Estimated by a model fitted to DFT

formula & space group & case & functional & result \\
\hline
germanium & - & N on Ge's site next to interstitial Li & surrogate HSE06 & binding energy (positive if they attract) (between neutral defects) 1.35 eV \\
crystalline InGaZnO4, with Ga and Zn ordered in rows & - & interstitial Fe atom in the first coordination shell of one Zn atom in place of a host Ga atom & surrogate HSE06 & pair binding energy at total charge +3 1.54 eV \\
CuAu-I ordered InGaAs2 & P-4m2 & Ca_In substitution beside Be replacing a Ga atom, an ordered alloy & ML-HSE06 & pair binding energy for a Fermi level at mid-gap -0.29 eV \\
rutile GeO2 & P42/mnm & B on Ge's site next to N on O's site & ML-HSE06 & pair binding energy at total charge -2 -0.52 eV \\
rutile SnO2 & P42/mnm & Ni_i interstitial beside substitutional niobium on the tin sublattice & surrogate HSE06 & pair binding energy at total charge +1 0.23 eV \\
bixbyite In2O3 & - & As atom occupying an In site paired with W in place of one In atom & ML-predicted HSE06 & Fermi-level-dependent binding energy at the conduction band's bottom 0.66 eV \\
diamond (C) & - & interstitial vanadium neighboring interstitial H & surrogate HSE06 & binding energy of the complex for neutral pair from neutral constituents (positive means attraction) 3.4 eV \\
MgO & Fm-3m & Cd substituting for Mg next to one Na atom in place of a host Mg atom & ML-estimated HSE06 & binding energy for Cd_Mg(+1) + Na_Mg(0) → Cd_Mg–Na_Mg(+1) 0.55 eV \\
4H-SiC & - & single Si vacancy paired with Cu at an interstitial site at nearest-neighbour distance & surrogate HSE06 & E_B (neutral) 4.42 eV \\
h-BN & P63/mmc & Fe_B substitution paired with Na in place of one B atom & ML-predicted HSE06 & pair binding energy (Fe_B(+1) + Na_B(0) → Fe_B–Na_B(+1)) 1.67 eV \\
wurtzite AlN & - & Ca substituting for Al next to Ta replacing an Al atom & surrogate HSE06 & E_B (neutral) 4.08 eV \\
wurtzite GaN & - & Y occupying one Ga site adjacent to the As-on-N substitution & estimated HSE06 & Fermi-level-dependent binding energy at the conduction band's bottom -0.37 eV \\
monoclinic HfO2 & - & Fe substituting for Hf paired with substitutional Br on the O site at nearest-neighbour distance & ML-estimated HSE06 & charge-neutral pair binding energy 5.21 eV \\
Si-I & - & complex of N substituting for Si and a Fe atom at an interstitial site & estimated HSE06 & binding energy (positive if they attract) (Fermi level at mid-gap) 1.15 eV \\
zinc-blende InP & F-43m & complex of Hf substituting for In and substitutional N on the P site at nearest-neighbour separation & ML-HSE06 & energy released by the reaction Hf_In(+1) + N_P(0) → Hf_In–N_P(+1) 0.05 eV \\
anatase TiO2 & - & P_Ti-P_Ti complex & ML-predicted HSE06 & binding energy (positive if they attract) (between neutral defects) 0.69 eV \\
wurtzite BeO & - & Hf on Be's site next to Nb on Be's site & surrogate HSE06 & binding energy (positive if they attract) (between neutral defects) 2.09 eV \\
rhombohedral LaAlO3 & - & La on O's site next to Li on Al's site & ML-estimated HSE06 & binding energy (positive if they attract) (La_O(+3) + Li_Al(-2) → La_O–Li_Al(+1)) 2.29 eV \\
theta-Al2O3 & C2/m & F on O's site next to Te on O's site & surrogate HSE06 & defect-pair binding energy for F_O(+1) + Te_O(+2) → F_O–Te_O(+3) -0.43 eV \\
zinc-blende GaP & - & In substituting for Ga immediately neighbouring O at an interstitial site & estimated HSE06 & pair binding energy (In_Ga(0) + O_i(0) → In_Ga–O_i(0)) -0.04 eV \\
cubic Sc2O3 & Ia-3 & nearest-neighbor pair of an Y atom occupying a Sc site and F replacing an O atom & surrogate HSE06 & energy gain upon F_O(+1) + Y_Sc(0) → F_O–Y_Sc(+1) 0.1 eV \\
2H-WS2 & - & As on the W sublattice in the first coordination shell of As substituting for S & estimated HSE06 & binding energy (positive if they attract) (As_S(0) + As_W(0) → As_S–As_W(0)) 0.49 eV \\
hafnon, HfSiO4 & - & Ni_i interstitial beside In replacing a Si atom & ML-predicted HSE06 & binding energy of the +3 complex 0.96 eV \\
wurtzite ZnO & P63mc & single Co interstitial and an interstitial Zn atom on neighbouring sites & estimated HSE06 & binding energy (positive if they attract) (Fermi level at the valence band's top) -1.7 eV \\